Estimates from a network trained on simulations (not first-principles results)

1. orthorhombic VZn2Rh3 in Pmma, orthorhombic: ML-DFT-r2SCAN lead of parallel spins over the best other order -1 meV per magnetic atom
2. KV4As10 in Cmcm: ML-DFT-r2SCAN lead of parallel spins over the best other order -10 meV per magnetic atom